Estimates, from a fitted model

Columns: ML-estimated refraction index; ML-estimated total thermal conductivity [W/(m K)]; ML-estimated linear thermal expansion coefficient [ppm/K]; ML-estimated energy gap [electronvolts]
CaTi(BO3)2 (R-3), 1.94 8.1 8 4.00
CaNa$_{2}$H$_{4}$, 1.72 4.67 32 4.87
Mn$_{2}$H$_{8}$Se$_{3}$N$_{2}$O$_{12}$, 1.71 1.20 21 3.71
Se$_{2}$Cl, 2.49 1.30 38 2.11
NbBe$_{4}$NaO$_{7}$, 1.86 3.05 12 4.61
VCuNa$_{3}$CO$_{7}$, 1.73 1.60 17 2.55
InRb$_{3}$As$_{2}$, 2.73 0.94 27 0.90
InB$_{0.85}$Al$_{0.15}$P$_{2}$H$_{5}$NO$_{9}$, 1.61 1.52 17 5.10
BaZn2(PO4)2·H2O, 1.67 1.59 12 5.54
GaH$_{9}$C$_{3}$POBr$_{3}$, 1.67 1.19 30 4.07
GaLiF$_{4}$, 1.42 4.91 16 9.03
ZrCa$_{2}$F$_{2}$O$_{3}$, 1.77 3.17 13 5.58
CdSbTe$_{2}$Cl, 3.52 0.54 19 1.37
cesium metaphosphate, 1.54 1.53 28 7.29
Mg$_{2}$Cs$_{2}$Te$_{3}$O$_{12}$, 1.79 2.12 12 3.34
NaTmMo$_{2}$O$_{8}$, 1.98 2.69 12 3.83